Learned estimates of DFT results for real and hypothetical materials

Compound, Symmetry, Theory, Reflectance at 633 nm [%]
Ba₆Cu₆Ir₅O₂₂, #164, ML-r2SCAN, 17.5